# A fitted model's guesses

ML-HSE predicts that the As1 Ca2 P1 Zn1(130) surface [Cmc2_1] (from the bulk band edges) has an ionization energy of 3.53 eV.

an ML model of the study of adsorption in HSE06+D4 (starting from r2SCAN's structures) gives the (0001) surface of Y16Hf15GeO56 [R-3m] an adsorption energy of C by HSE06+D4 of 4.80 eV.

ML-HSE predicts that bromine replacing selenium (Br_Se) in Mg1 Se2 [Pa-3] (remark: further charges may be stable) has a transition level above valence band (0/-1) of 1.40 eV.

ML-r2SCAN+rVV10 predicts that Ce1 Rb1 Se3 Zn1 [Cmcm] has a mean electron mass of 15.6 m_e.

ML-r2SCAN+rVV10 with HSE06 band edges gives Ni(111) on NaTaO3(010) (orthorhombic perovskite structure) an electron barrier of 0.51 eV.

an ML model of a learned potential predicts that non-crystalline Te-Sb-Se (31 at.% Sb and 23 at.% Se, balance Te) has a density of 5.72 g/cm³.

ML-r²SCAN gives S12 Si3 Y4 [P2_1/c] a hole mass of 3.8 m_e.

ML-r²SCAN gives Ir1 Mg1 Te2 [P4/mmm] a predicted band gap of 0.00 eV.

ML-r2SCAN+U gives Mg1 O10 V4 [Pm] a mean electron mass of 4.7 m_e.

ML-r²SCAN gives yttrium diboride in contact with silicon(111), with Pt segregation an interface energy of 0.08 J/m².

ML-r²SCAN predicts that the Ca3 N7 Nb1 Zr3(101) surface [P4/nmm] has a work function of 2.20 eV.

ML-r²SCAN predicts that the Ca2 Cr1 Mg1 N4(010) surface [Pmn2_1] (from the bulk band edges) has an ionization energy of 3.07 eV.